WOsBe15Ta6Hf8 (space group No. 1) was studied in ML-r2SCAN, quasi-harmonic to first order, where its mean linear thermal expansion coefficient at 300 K from r2SCAN equals 6.8 10⁻⁶/K.
Within ML-r²SCAN, Ca6Zr2Si3CO6 (space group P1) is found to have an α_V/3 at 300 K of 9.8 10⁻⁶/K.
Within ML-r2SCAN+rVV10, quasi-harmonic to first order, Sn2Al2BeC3N (space group No. 111) is found to have a mean linear thermal expansion coefficient at 300 K from r2SCAN of 5.3 10⁻⁶/K.
Within ML-r²SCAN, Ba6Al7O16 (space group I-43d) is found to have an α_V/3 at 300 K of 7.4 10⁻⁶/K.
Within ML-r²SCAN, Sr3Al2Ga6P2N8 (space group P3m1) is found to have an α_V/3 at 300 K of 6.5 10⁻⁶/K.
Within ML-r²SCAN, TiScLiO4 (space group No. 91) is found to have an α_V/3 at 300 K of 10.7 10⁻⁶/K.
Within ML-r2SCAN, quasi-harmonic to first order, ZrPbSr2O6 (space group No. 2) is found to have a mean linear thermal expansion coefficient at 300 K from r2SCAN of 7.6 10⁻⁶/K.
Within ML-r²SCAN, Zr2Si (space group I4/mcm) is found to have an α_V/3 at 300 K of 7.0 10⁻⁶/K.
Within ML-r²SCAN, Y7TiAs16Ir28Pd4 (space group No. 99) is found to have an α_V/3 at 300 K of 8.7 10⁻⁶/K.
HfV15W2N12 (space group Amm2) was studied in ML-r2SCAN, quasi-harmonic to first order, where its mean linear thermal expansion coefficient at 300 K from r2SCAN equals 6.0 10⁻⁶/K.
CoZrB (space group No. 63) was studied in ML-r2SCAN, quasi-harmonic to first order, where its mean linear thermal expansion coefficient at 300 K from r2SCAN equals 7.1 10⁻⁶/K.
PdSe2 (space group P-3m1) was studied in ML-r2SCAN, quasi-harmonic to first order, where its mean linear thermal expansion coefficient at 300 K from r2SCAN equals 11.8 10⁻⁶/K.
Within ML-r²SCAN, Zr3O (space group No. 167) is found to have an α_V/3 at 300 K of 6.8 10⁻⁶/K.
Within ML-r2SCAN, quasi-harmonic to first order, CoTi2Zr8C7 (space group No. 2) is found to have a mean linear thermal expansion coefficient at 300 K from r2SCAN of 5.8 10⁻⁶/K.
Within ML-r2SCAN, quasi-harmonic to first order, CaIn2O4 (space group Fd-3m) is found to have a mean linear thermal expansion coefficient at 300 K from r2SCAN of 5.8 10⁻⁶/K.
AgCrSe2 (space group Pm) was studied in ML-r²SCAN, where its α_V/3 at 300 K equals 15.0 10⁻⁶/K.
Within ML-r²SCAN, ZrO3 (space group No. 11) is found to have an α_V/3 at 300 K of 8.1 10⁻⁶/K.
Within ML-r2SCAN+rVV10, quasi-harmonic to first order, PbP3 (space group R-3m) is found to have a mean linear thermal expansion coefficient at 300 K from r2SCAN of 11.6 10⁻⁶/K.
Within ML-r2SCAN, quasi-harmonic to first order, CoFe6Be3B9 (space group No. 38) is found to have a mean linear thermal expansion coefficient at 300 K from r2SCAN of 7.2 10⁻⁶/K.
Within ML-r²SCAN, Ga8SbAs7 (space group No. 216) is found to have an α_V/3 at 300 K of 6.7 10⁻⁶/K.
Cu3Zn11Mn2Se14S2 (space group No. 8) was studied in ML-r2SCAN, quasi-harmonic to first order, where its mean linear thermal expansion coefficient at 300 K from r2SCAN equals 7.9 10⁻⁶/K.
Within ML-r2SCAN, quasi-harmonic to first order, SrCN2 (space group No. 122) is found to have a mean linear thermal expansion coefficient at 300 K from r2SCAN of 11.7 10⁻⁶/K.
Within ML-r2SCAN+rVV10, quasi-harmonic to first order, Ge3N2P (space group No. 12) is found to have a mean linear thermal expansion coefficient at 300 K from r2SCAN of 4.9 10⁻⁶/K.
Within ML-r2SCAN, quasi-harmonic to first order, Sn2Hf2P (space group No. 137) is found to have a mean linear thermal expansion coefficient at 300 K from r2SCAN of 10.8 10⁻⁶/K.